ML-r2SCAN predicts that BiAsS3 in #33 has a largest thickness coupling k2 of 9.04 %.